Surrogate-model predictions

When interstitial Ge (Ge_i) in LiGe3P3 (No. 55) is calculated with ML-r²SCAN with HSE06 band edges (remark: further charges may be stable), the trap level Et − Ev (1+/0) is 0.81 eV.
When amorphous P21Se79 is calculated with ML-r²SCAN+rVV10 (remark: a learned potential made the glass), the formation energy per atom is 0.05 eV atom⁻¹.
We ran ML-r²SCAN+rVV10 with HSE06 band edges on monolayer InSe on Fe(100) (remark: this method failed a lab check) and found that its Schottky barrier Φn is 0.86 eV.
We ran ML-r²SCAN+rVV10 with HSE06 band edges on monolayer PbI2 on Tl(0001) (remark: this method failed a lab check) and found that its Schottky barrier Φn is -0.43 eV.
When amorphous As87Al13 oxide is calculated with an ML model of a learned potential, the mass density is 3.40 g/cm³.
When LiMgPS4 (I-4) is calculated with ML-HSE06, the high-frequency dielectric constant is 3.87.
When a Rb-on-F antisite defect (RbF) in TcRb3F8 (No. 186) is calculated with ML-r²SCAN+rVV10 with HSE06 band edges (remark: further charges may be stable), the trap level Et − Ev (0/1-) is 2.92 eV.
When RaGe4O9 (No. 188) is calculated with ML-r²SCAN and HSE06, the εs is 9.3.
When the LaScO3/PbSn0.5Zr0.5O3 heterojunction, (001) orientation, at the in-plane lattice constant of SrTiO3 is calculated with an ML model of a dielectric-dependent hybrid with spin–orbit coupling (remark: this method failed a lab check), the VBO (first layer − the second layer) is -0.61 eV.
When a-Si0.67Ca0.18Zr0.12B0.03O1.805 is calculated with ML-r²SCAN with HSE06's shift (remark: a learned potential made the glass; this method failed a lab check), the predicted optical band gap (Tauc) is 5.99 eV.
When Co3Mn6Se6S2 (No. 38) is calculated with ML-r2SCAN, the ρ(300 K) is 110 micro-ohm cm.
We ran ML-r2SCAN on TaRhO4 (No. 167) and found that its shear modulus is 98 GPa.
When Si15CS32 (No. 82) is calculated with ML-GW (G0W0 from r²SCAN), the predicted band gap is 4.33 eV.
We ran ML-r2SCAN on amorphous Fe79Nb15Si6 (remark: a learned potential made the glass) and found that its formation energy per atom is 0.08 eV atom⁻¹.
We ran ML-r²SCAN+rVV10 on a-SiWOxNy (Si:W = 63:37, O:N = 73:27) (remark: a learned potential made the glass) and found that its formation energy per atom is -2.14 eV atom⁻¹.
We ran ML-HSE06 with spin–orbit coupling on the In0.0625Al0.5Ga0.4375N/Al0.8125In0.1875N heterojunction, (0001) orientation, at the in-plane lattice constant of Al0.4375Ga0.5625N (remark: this method failed a lab check) and found that its VBO (first layer − the second layer) is 0.01 eV.
When a-SiO2/(In,Sr)Ox/a-HfO2 (In:Sr = 50:50 in the interlayer) is calculated with ML-r2SCAN (remark: a learned potential made the glass; this method failed a lab check; the HfO2 is largely crystalline), the Vt shift is -0.776 V.
We ran ML-r²SCAN+U on SbNi2AlO6 (No. 15) and found that its mh* is 5.2 m₀.
When the Al0.3125Ga0.6875As0.625P0.375/In0.125Al0.4375Ga0.4375Sb heterojunction, (001) orientation, at the in-plane lattice constant of InP is calculated with ML-HSE06 with spin–orbit coupling (remark: this method failed a lab check), the CBO (second layer − the first layer) is 0.33 eV.
When Rh2NbTa (No. 123) is calculated with ML-r2SCAN, the shear modulus is 92 GPa.
When Rh2LaCa (No. 225) is calculated with ML-r2SCAN, the plasma frequency is 4.97 eV.
When H at an interstitial site (H_i) in UCuCsS3 (No. 63) is calculated with ML-r²SCAN with HSE06 band edges (remark: further charges may be stable), the trap level Et − Ev (1+/0) is 1.20 eV.
When germanium ditelluride (No. 132) is calculated with ML-HSE06, the predicted band gap is 0.00 eV.
We ran ML-r2SCAN on Fe2Zn3SiS8 (No. 9) (temperature: 300) and found that its isotopically pure average lattice thermal conductivity at 300 K (r2SCAN, BTE) is 6.0 W m-1 K-1.
We ran ML-r²SCAN+rVV10 on amorphous Nb53B24P23 oxide (remark: a learned potential made the glass) and found that its mass density is 3.40 g/cm³.
When a (100)-oriented surface of Sc2Ti2BHC4 (No. 11) is calculated with ML-r²SCAN+rVV10, the work function is 4.24 eV.
We ran ML-r²SCAN+rVV10 with HSE06 band edges on a Li atom occupying a Mg lattice site (LiMg) in Mg2TeSe (No. 156) (at the chemical potential limit most favorable to the defect) (remark: further charges may be stable) and found that its defect formation energy at mid-gap is 0.26 eV.
When the In0.25Al0.125Ga0.625N/Ga0.4375Al0.5625N heterojunction, (0001) orientation, at the in-plane lattice constant of GaN is calculated with ML-HSE06 with spin–orbit coupling (remark: this method failed a lab check), the CBO (second layer − the first layer) is 1.19 eV.
When cubic TiN(100) on a hexagonal YCuO2(10-10) substrate is calculated with ML-r²SCAN+rVV10 (remark: this method failed a lab check), the interface separation energy is 1.06 J m-2.
When Mg2NdSbO6 (No. 148) is calculated with ML-r²SCAN+U (remark: without LO-TO splitting), the highest-frequency Γ mode without LO–TO splitting is 708 cm⁻¹.
We ran ML-r²SCAN+rVV10 with HSE06 band edges on a missing Zn atom (VZn) in Zn7BeTe8 (No. 216) (at the chemical potential limit most favorable to the defect) (remark: further charges may be stable) and found that its defect formation energy at mid-gap is -0.01 eV.
We ran ML-PBEsol on a (103)-oriented surface of Ir2LaGe2 (No. 139) and found that its work function is 4.12 eV.